A fitted model's guesses:

## monoclinic aluminum metaphosphate (AlP<sub>3</sub>O<sub>9</sub>) [C2/c, No. 15], (001) surface, from the bulk band edges
ML-DFT-r2SCAN results
electron affinity: 2.02 eV

## hexagonal magnesium oxide (MgO) [P6<sub>3</sub>mc, No. 186], (10-10) surface
ML-DFT-r2SCAN results
height of occupied surface states above the valence-band maximum (VBM): 0.401 eV

## triclinic LiBa<sub>2</sub>P<sub>3</sub>O<sub>12</sub> [P-1, No. 2]
ML-r²SCAN+U results
highest zone-centre LO frequency: 1280 1/cm

## Sc5NS4 [I4/mmm]
ML-DFT-r2SCAN results
λ<sub>dip</sub> (reflectance): 436 nm